# Properties predicted by machine learning

MgAu2O4 (I41/a) by ML-r²SCAN shifted to the HSE06 gap -> Abbe coefficient 13.4
Mo15Pd44Si (P4/m) by ML-DFT-r2SCAN -> magnitude of the spin polarisation of the Fermi-level density of states 1.2 %
Fe3Te3Pt4AuSe8 (Cmm2) by ML-DFT-r2SCAN -> universal anisotropy index A^U 0.61
BaMoO3(111)/AlInN2(110) [wurtzite (10-10)] Schottky contact by ML-r²SCAN+rVV10 with HSE06 band edges (remark: this method failed a lab check) -> hole barrier height 2.18 eV
LiLaFeCo3P2 (P-4m2) by ML-DFT-r2SCAN -> predicted SOC-corrected band gap 0.01 eV
Y3Sc3Ni (C2/m) by ML-DFT-r2SCAN -> magnitude of the spin polarisation of the Fermi-level density of states 3.0 %
Nd3AgSnS7 (P21) by ML-DFT-r2SCAN (remark: 4f levels left out) -> predicted change in the smallest direct energy gap per unit volumetric strain -0.31 eV
Be3Cr9S16 (P-4m2) by ML-DFT-r2SCAN -> magnetic energy difference ΔE = E_other − EFM (lowest-energy other order) -1 meV per magnetic atom
Ra3CaMoO6 (R-3c) by ML-r²SCAN shifted to the HSE06 gap -> long-wavelength birefringence 0.068
CaRhGe (Cmcm) by ML-DFT-r2SCAN -> imaginary dielectric function ε2 (interband only) at 3 eV 9.7
CoSn2(101)/SbI3(0001) Schottky contact by ML-r²SCAN+rVV10 with HSE06 band edges (remark: this method failed a lab check) -> hole barrier height 1.86 eV
CrSr14Sn (P4/mmm) by ML-DFT-r2SCAN -> density of states at the Fermi level 0.73 per eV per atom